Estimates, from a fitted model

# ML-estimated band gap [eV]
KSbAs<sub>2</sub>S<sub>6</sub>: 2.08
K<sub>2</sub>Se<sub>3</sub>InBi<sub>9</sub>S<sub>13</sub>: 0.97
Sn0.81Al0.19O2: 4.15
Cd0.6Hg0.4Te: 0.56
Zr<sub>3</sub>SeO<sub>9</sub> [No. 147]: 4.30
In1.8Fe0.2O3 [Pbcn]: 2.81
Be3Al1.8Ga0.2Si6O18 [P6/mcc]: 8.77
AgHg2AlO4: 2.16